{"compound": "FeRh₂", "space_group": "Cmmm", "method": "ML-r²SCAN", "plasma frequency [eV]": 4.26}
{"compound": "Fe₄P₂Y", "space_group": "P4₂/mnm", "method": "ML-r²SCAN", "plasma frequency [eV]": 2.83}
{"compound": "Hf₂Si₂Ta", "space_group": "P4/mbm", "method": "ML-r²SCAN", "plasma frequency [eV]": 3.66}
{"compound": "Al₃NiOs₂ScZr₂", "space_group": "Amm2", "method": "ML-r²SCAN", "plasma frequency [eV]": 3.07}
{"compound": "LaRhSc", "space_group": "P4/nmm", "method": "ML-r²SCAN", "plasma frequency [eV]": 3.75}
{"compound": "Al₃ScTi₂", "space_group": "Imma", "method": "ML-r²SCAN", "plasma frequency [eV]": 3.02}
{"compound": "VIr2B2", "space_group": "P4/mbm", "method": "ML-r²SCAN", "plasma frequency [eV]": 3.68}
{"compound": "Cu₁₀Re₅Si₃", "space_group": "P-62m", "method": "ML-r²SCAN, from the Fermi surface", "mean plasma frequency [eV]": 2.78}
{"compound": "Al₄HfLaNi₂", "space_group": "Amm2", "method": "ML-r²SCAN", "plasma frequency [eV]": 3.06}
{"compound": "AuMgTa₃", "space_group": "Cmcm", "method": "ML-r²SCAN", "plasma frequency [eV]": 3.94}
{"compound": "C₁₂Re₁₃Sc₈", "space_group": "R-3m", "method": "ML-r²SCAN", "plasma frequency [eV]": 2.06}
{"compound": "Ti3Zn4Al2", "space_group": "C2/m", "method": "ML-r²SCAN", "plasma energy in r2SCAN [eV]": 3.20}
{"compound": "GeNP₃", "space_group": "P2₁/m", "method": "ML-r²SCAN+rVV10", "plasma frequency [eV]": 1.48}
{"compound": "Au₄CdPd₇", "space_group": "P-1", "method": "ML-r²SCAN", "plasma frequency [eV]": 4.43}
{"compound": "Cu₅LaTaV₈Zn₅", "space_group": "P4/mmm", "method": "ML-r²SCAN", "plasma frequency [eV]": 2.47}
{"compound": "Al₆Pd₄Sr", "space_group": "P-6m2", "method": "ML-r²SCAN", "plasma frequency [eV]": 5.10}